Neural-network predictions for materials that may not exist (not first-principles results):

Formula  Space group  System  Method  Remark  Result
MgInGaSe2S2  C2  at 300 K  ML-r2SCAN  -  c-axis lattice thermal conductivity 7.2 W/(m K)
tetragonal InZn<sub>2</sub>LiS<sub>4</sub>  #121  -  ML-r2SCAN  -  longitudinal g<sub>max</sub> 41 mV m/N
orthorhombic SnCr<sub>2</sub>TeO<sub>8</sub>  #65  T = 300 K  ML-r2SCAN+U  -  wave-like tunneling share of κ<sub>L</sub> in percent 0.8
hexagonal Sn<sub>3</sub>Rh<sub>2</sub>IrLa<sub>3</sub>  #189  -  ML-r2SCAN  -  universal elastic anisotropy index 0.30
FeTcO3  P63/mmc  -  ML-HSE06  -  J<sub>s</sub> 0.001 T
tetragonal Pd<sub>2</sub>La<sub>2</sub>Ba  #127  -  ML-r2SCAN  -  S-wave velocity V<sub>S</sub> 1.154 km/s
FeAl2O4  Pm  at 300 K  ML-r2SCAN+U  -  wave-like tunneling share of κ<sub>L</sub> in percent 3.2
orthorhombic Mn<sub>7</sub>ScDy<sub>21</sub>Ba<sub>3</sub>  #62  -  ML-r2SCAN  -  imaginary part of the dielectric constant due to interband transitions at 0.75 eV 42.7
cubic CdCa<sub>3</sub>S<sub>4</sub>  #215  Ca-on-Cd antisite defect (Ca<sub>Cd</sub>), in the growth regime where the defect forms most readily  ML-r2SCAN+rVV10 with HSE06 band edges  further charges may be stable  formation energy E<sub>f</sub> of the defect with charge +2 for a Fermi level at the top of the valence band 0.60 eV
hexagonal PtCdMg<sub>4</sub>Si<sub>2</sub>  #187  -  ML-r2SCAN  -  absorptive part ε<sub>2</sub> of the interband dielectric function averaged from 800 to 2500 nm 14.1
orthorhombic TaAlPtO<sub>6</sub>  #18  -  ML-r2SCAN  -  ρ 8.90 g/cm³
orthorhombic Pd<sub>2</sub>Rh  #71  -  ML-r2SCAN  -  E<sub>coh</sub> 4.49 eV per atom